# Surrogate-model predictions for possibly hypothetical materials

With ML-r²SCAN+rVV10, we obtain for glassy HfO₂–Al₂O₃–Sc₂O₃–Y₂O₃ (55.1 mol% HfO₂, 24.6 mol% Al₂O₃, 12.3 mol% Sc₂O₃, 8 mol% Y₂O₃) (remark: a learned potential made the glass) a density of 6.29 g/cm³.
Calculations on amorphous Si56N25Sc19 oxide with ML-r²SCAN+rVV10 (remark: a learned potential made the glass) yield a density of 2.78 g/cm³.
With ML-r²SCAN+rVV10, we obtain for amorphous Ge<sub>0.47</sub>Hf<sub>0.31</sub>Al<sub>0.22</sub>O<sub>1.89</sub> (remark: a learned potential made the glass) a density of 5.66 g/cm³.
With ML-r²SCAN+rVV10, we obtain for amorphous La<sub>0.85</sub>Ti<sub>0.15</sub>O<sub>x</sub> (remark: a learned potential made the glass) a density of 5.99 g/cm³.
With ML-r²SCAN+rVV10, we obtain for amorphous hafnium-arsenic-tellurium (10 at.% Hf, 20 at.% As and 70 at.% Te) (remark: a learned potential made the glass) a density of 5.77 g/cm³.
Calculations on amorphous Ta51Lu40Si9 oxide with ML-r²SCAN+rVV10 (remark: a learned potential made the glass) yield a density of 7.94 g/cm³.
With ML-r²SCAN+rVV10, we obtain for amorphous Te<sub>0.46</sub>Se<sub>0.31</sub>Si<sub>0.23</sub> (remark: a learned potential made the glass) a density of 4.29 g/cm³.
With ML-r²SCAN+rVV10, we obtain for amorphous Zr46Hf32Y22 oxynitride with 32% N (remark: a learned potential made the glass) a density of 6.82 g/cm³.
With ML-r²SCAN+rVV10, we obtain for amorphous Hf58Si42 oxynitride with 13% N (remark: a learned potential made the glass) a density of 6.59 g/cm³.
With ML-r²SCAN+rVV10, we obtain for amorphous Al<sub>0.57</sub>Si<sub>0.23</sub>Li<sub>0.12</sub>Sr<sub>0.08</sub>O<sub>1.46</sub> (remark: a learned potential made the glass) a density of 2.90 g/cm³.
Calculations on amorphous Si<sub>0.46</sub>Ag<sub>0.41</sub>Se<sub>0.13</sub> with ML-r²SCAN+rVV10 (remark: a learned potential made the glass) yield a density of 5.91 g/cm³.
With ML-r²SCAN+rVV10, we obtain for amorphous P26As6Se68 (remark: a learned potential made the glass) a density of 3.87 g/cm³.
Calculations on amorphous Sn56Ti44 oxide with ML-r²SCAN+rVV10 (remark: a learned potential made the glass) yield a density of 5.51 g/cm³.
Calculations on amorphous Mg<sub>0.73</sub>Al<sub>0.27</sub>O<sub>1.13</sub> with ML-r²SCAN+rVV10 (remark: a learned potential made the glass) yield a density of 2.98 g/cm³.
Calculations on amorphous Si<sub>0.77</sub>Zn<sub>0.23</sub> with ML-r2SCAN meta-GGA (remark: a learned potential made the glass) yield a density of 3.96 g/cm³.
With ML-r²SCAN+rVV10, we obtain for amorphous aluminum magnesium zirconium silicon oxynitride (Al<sub>0.38</sub>Mg<sub>0.35</sub>Zr<sub>0.19</sub>Si<sub>0.08</sub>O<sub>0.489</sub>N<sub>0.648</sub>) (remark: a learned potential made the glass) a density of 3.57 g/cm³.